compound, space group, system, method, remark, result
RuAl(110) in contact with MgSiN2(100) (β-NaFeO2 structure), -, -, ML-r2SCAN+rVV10 with HSE06 band edges, -, electron barrier 3.17 eV
CaLaSn, "Pnma, #62", -, ML-r²SCAN, -, plasma frequency 1.24 eV
B6C12Sr2Y, "Pm-3m, #221", (111) surface plane, ML-r²SCAN, -, surface energy 1.17 J/m2
TiSb2/GaN(0001) contact, -, -, ML-r2SCAN with HSE06 band edges, this method failed a lab check, electron barrier 0.46 eV
Ge7SnTe8, "R3m, #160", "tellurium-site nitrogen, growth conditions giving the lowest defect formation energy", ML-r2SCAN+rVV10 with HSE06 band edges, further charges may be stable, formation energy with Fermi level in mid gap 2.09 eV
GeSi3, "C222_1, #20", "neutral vacancy on the germanium sublattice, μ_Ge at the Ge-rich limit", ML-r²SCAN, -, formation energy 3.62 eV
Ra2SiGeF12, F-43m, -, ML-r²SCAN, -, mean electron effective mass 0.60 m_e
Cu2CdSiSe2S2, C2, -, ML-r²SCAN, without LO-TO splitting, highest zone-center phonon frequency 484 cm-1
BaGeLiNaS4, "I-4, #82", -, ML-r²SCAN, -, formation energy -1.44 eV/atom
interface between Tl3Ta and a-ZrO2, -, -, ML-r²SCAN, a learned potential made the glass, unrelaxed work of separation 0.49 J/m²
BeSSeZn, "R3m, #160", selenium-site nitrogen, ML-r2SCAN+rVV10 with HSE06 band edges, further charges may be stable, transition level above valence band (0/-1) 0.12 eV
VNi3/O-terminated diamond(001) contact, -, -, ML-r2SCAN with HSE06 band edges, this method failed a lab check, electron barrier 3.13 eV
amorphous Te84Mo16 oxide, -, -, ML-r2SCAN+rVV10, a learned potential made the glass, Young's modulus 47.0 GPa
Al2GaLiO5, "Pccn, #56", temperature: 300, ML-r²SCAN, -, mean lattice thermal conductivity with one isotope of each element at 300 K by the Boltzmann equation in r2SCAN 8.4 W/(m K)
"In0.125Ga0.875As0.125Sb0.875/In0.125Al0.875As0.1875Sb0.8125 interface, pseudomorphic on GaSb(001)", -, -, ML-HSE06 + spin-orbit coupling, this method failed a lab check, hole barrier from the first layer into the second 0.44 eV
AgInMg2S4, "I-42m, #121", "vacancy on the sulfur sublattice, growth conditions giving the lowest defect formation energy", ML-r2SCAN with HSE06 band edges, further charges may be stable, formation energy with Fermi level in mid gap 2.38 eV
4H-SiC channel with an a-Hf0.8Mg0.2O1.8 dielectric, -, -, ML-r2SCAN with hybrid band edges, a learned potential made the glass; this method failed a lab check, electron barrier 0.90 eV
cadmium selenide, "P6_3mc, #186", cadmium-site aluminum, ML-r2SCAN+rVV10 with HSE06 band edges, further charges may be stable, transition level above valence band (+1/0) 1.57 eV
monolayer α-In2Se3 (tetrahedral In down) on MoSi2(110), -, -, ML-r2SCAN+rVV10 with HSE06 band edges, this method failed a lab check, electron barrier 0.15 eV
Br2HfO, "Immm, #71", -, ML-r2SCAN+rVV10, -, formation energy -2.35 eV/atom
AlGaAs2(001) [P-4m2] [zincblende (100)]/PbTiO3(100) [Pm-3m] heterojunction, -, -, ML-r2SCAN+rVV10 with HSE06 band edges, -, valence offset (film less substrate) 1.64 eV
(ZnO)0.773(Al2O3)0.227 glass, -, -, ML-r²SCAN, a learned potential made the glass, static dielectric constant 10.5
La5NO2S4, "C2/m, #12", lanthanum-site lithium, ML-DD-RSH-CAM, further charges may be stable, transition level above valence band (+1/0) 0.82 eV
N12P6Pb4S, "I-43m, #217", -, ML-r²SCAN, -, formation energy -0.43 eV/atom